Rough figures, taken from calculations and perturbed at random.

For the migration barrier for 3D percolation for Pt migration by the interstitial mechanism in Al2O3 (R-3c, corundum, charge 0) (remark: r2SCAN's barrier changed by +0.32 eV from the smaller supercell to the larger, so it may not be converged in the cell's size), the approximate HSE06 hybrid DFT value is about 0.8 eV.
Applied to vacancy-assisted diffusion of substitutional tantalum on copper sites in copper (Cu), approximate r2SCAN meta-GGA gives the formation energy ΔE_f per vacancy as about 1.12 eV.
Result for the sulfur–yttrium complex (S_N–Y_Al) in aluminium nitride (AlN), approximate HSE06 hybrid DFT level, pair binding energy (positive if bound) for neutral defects: -0.28 eV.
The approximate HSE06 hybrid DFT value of the (-1/-3) charge transition level above the VBM for the phosphorus–vacancy complex (P_Ge–V_Ge) in α-quartz germanium oxide (P3_121) (remark: P_Ge–v_Ge(-3) may not be converged; P_Ge–v_Ge can rearrange into a lower defect) is 4.04 eV.
Evaluating the pair binding energy (positive if bound) for (Sc_Hf-V_O)^0 from Sc_Hf^-1 + V_O^+1 for the scandium–vacancy complex (Sc_Hf–V_O) in monoclinic ordered Hf0.5Zr0.5O2 (Pc, ordered arrangement of the alloy atoms) with approximate HSE06 hybrid DFT gives about 1.0 eV.
Q: What is the approximate r2SCAN meta-GGA substitutional impurity energy in the first atomic plane of silicon, referenced to the principal interfacial site for Se in place of Ge or Si at the interface of Si0.5Ge0.5 on Si(110) (1.19×10¹⁴ per cm²) (remark: the alloy is an ordered stand-in)? A: about 0.13 eV.
According to approximate HSE06 hybrid DFT, the pair binding energy (positive if bound) for neutral defects for the carbon–carbon complex (C_Ga–C_Ga) in gallium mononitride (GaN) equals 2.2 eV.
Approximate HSE06+SOC | the InAs0.875Sb0.125/Al0.0625Ga0.9375Sb heterojunction, pseudomorphic on GaSb(110) | CBO (second layer − the first layer) | 0.78 eV
